Neural-network predictions for materials that may not exist (not simulated directly):

Fe3SbO6 (P-3); ML-HSE06 hybrid DFT; ion-clamped dielectric constant 4.67
Rh2O3(II)-type Ga2O3, hydrogen interstitial defect, in the growth that favours it most; ML-r2SCAN with HSE06 band edges (remark: further charges may be stable); energy of defect formation with the Fermi level at the gap centre 0.53 eV
monoclinic Tl2TiOS2 (P21/c, monoclinic), neutral vacancy on the sulfur sublattice, S-rich; ML-r2SCAN meta-GGA; ΔEf 3.08 eV
YCu5/InAlP2(001) Schottky contact; ML-r2SCAN with HSE06 band edges (remark: this method failed a lab check); Schottky barrier Φn 0.82 eV
orthorhombic C2H7N4NaO2 (Pnma, orthorhombic); ML-r2SCAN meta-GGA; average lattice thermal conductivity κL at 300 K without isotope scattering (Boltzmann transport equation, r2SCAN) 1.59 W/m-K
glassy Sb12S17Si14Se57; an ML model of a learned potential; density 3.70 g/cm^3
NbO(PO4) (P4/n); ML-r2SCAN meta-GGA; ion-clamped dielectric constant 3.81
Ti4TaNbO13 (P2/m); ML-r2SCAN meta-GGA; bulk modulus B 204 GPa